Surrogate-model predictions

ZnO, interstitially diffusing In, q = +1, wurtzite / ML-r2SCAN / hopping barrier for long-range diffusion: 0.87 eV
GaP, Ca on interstitial sites in the +2 charge state, zinc-blende / ML-estimated r2SCAN / kinetic barrier to long-range diffusion: 1.46 eV
wurtzite GaN (P63mc), substitutional Mn on the Ga sublattice paired with an Y_Ga substitution / ML-HSE06 / binding energy in the neutral charge state: 0.24 eV
InGaZnO4 (P2/m), Sb at a site normally held by Ga directly beside the Ga monovacancy, an ordered alloy / ML-predicted HSE06 / binding energy (positive if they attract) (Sb_Ga(+2) + v_Ga(-3) → Sb_Ga–v_Ga(-1)): 2.44 eV